Estimates from a network trained on simulations for materials that may not exist (not first-principles results)

Within ML-r2SCAN+rVV10 shifted to the HSE06 gap, RbAuS2 in P4/mbm is found to have a birefringence at 589 nm of 1.03.
MnTi3 in Pmmm was studied in ML-r²SCAN, where its elastic constant (C12) equals 75 GPa.
Rb2CdBr2F2 in I4/mmm was studied in ML-r2SCAN + spin-orbit coupling, where its valence spin splitting coefficient α equals 0.0000 eV Å.
B2Rh in Immm was studied in ML-r²SCAN, where its resistivity times mean free path equals 12.6 ×10⁻¹⁶ Ω m².
Within ML-r2SCAN+rVV10, KLiPaCl6 in P21/c is found to have a hole mass (along c) of 42 m_e.
Within ML-r2SCAN+rVV10 and r2SCAN, CsTbS2 in R-3m is found to have a total infrared intensity of 1461 km/mol.
Within ML-r2SCAN+rVV10, C4H4ClLiO5 in P2_1/c is found to have a mean sound speed of 2.27 km/s.
Mg4HfZn5 in P4/mmm was studied in ML-r²SCAN, where its interband ε2 (3 eV) equals 11.8.
ordered W0.5Mo0.5O3 in R3m (T/K = 300) was studied in ML-r²SCAN, where its median lifetime (heat carriers) equals 5.6 ps.
MnCo3 in Fm-3m was studied in ML-r²SCAN, where its permittivity at 633 nm (ε2) equals 18.5.
Within ML-r²SCAN, ScCu4Ni in Cmm2 is found to have a cohesive energy with spin-orbit coupling of 4.24 eV/atom.
Within ML-r2SCAN shifted to the HSE06 gap, Ge2Te3 in C2/c is found to have an efficiency of an ideal solar cell 0.5 μm thick by direct absorption of 24.7 %.
Within ML-r2SCAN+rVV10, BaCa2Sb2 in P-3m1 is found to have a hole mass (in the ab plane) of 2.18 m_e.
Within ML-r2SCAN + spin-orbit coupling, C8H21O4PSe in P-1 is found to have a valence spin splitting of 0.00 meV.
Within ML-r²SCAN, Ti4AlZr2As in P-6m2 (remark: probably metallic, and in good metals electrons carry most of the heat) is found to have a minimum lattice thermal conductivity of 0.99 W/(m K).
Within ML-r²SCAN, NiBi2S4 in P-1 is found to have a zero point energy of 32.1 meV/atom.